tetragonal Ca3 Sc1 [No. 139]
functional: ML-r2SCAN meta-GGA
−ε′/ε″ (633 nm): 1.12

orthorhombic Ir1 Sr4 [No. 65]
functional: ML-r2SCAN+rVV10
−ε′/ε″ (633 nm): 0.46

tetragonal Hf1 Os2 Zr1 [No. 123]
functional: ML-r2SCAN meta-GGA
−ε′/ε″ (633 nm): 0.01

orthorhombic Au2 Ca1 In4 Y1 [No. 38]
functional: ML-r2SCAN meta-GGA
−ε′/ε″ (633 nm): 0.08

monoclinic Ag2 Ba2 Ge1 [No. 12]
functional: ML-r2SCAN meta-GGA
−ε′/ε″ (633 nm): 0.14

orthorhombic B6 Sn5 Y3 [No. 71]
functional: ML-r2SCAN meta-GGA
−ε′/ε″ (633 nm): 0.10

tetragonal Ag1 Zn4 [No. 139]
functional: ML-r2SCAN meta-GGA
−ε′/ε″ (633 nm): 1.45

rhombohedral Mo6 V1 [No. 148]
functional: ML-r2SCAN meta-GGA
−ε′/ε″ (633 nm): 0.03

rhombohedral Co3 Pt1 Zr2 [No. 166]
functional: ML-r2SCAN meta-GGA
−ε′/ε″ (633 nm): 0.10

tetragonal Ca1 Pt4 Sb2 [No. 136]
functional: ML-r2SCAN meta-GGA
−ε′/ε″ (633 nm): 0.17

monoclinic La1 Sn2 Zr2 [No. 11]
functional: ML-r2SCAN meta-GGA
−ε′/ε″ (633 nm): 0.00

Ag3AuB12 [P4/mmm]
functional: ML-r2SCAN meta-GGA
−ε′/ε″ (633 nm): 0.16

monoclinic Ag1 As2 Bi1 [No. 12]
functional: ML-r2SCAN meta-GGA
−ε′/ε″ (633 nm): 0.12

hexagonal B2 Ga3 In2 Rh6 [No. 189]
functional: ML-r2SCAN meta-GGA
−ε′/ε″ (633 nm): 0.05

monoclinic Co3 Ru1 [No. 10]
functional: ML-r2SCAN meta-GGA
−ε′/ε″ (633 nm): 0.26

Ca8PdCu2 [Cm]
functional: ML-r2SCAN meta-GGA
−ε′/ε″ (633 nm): 1.42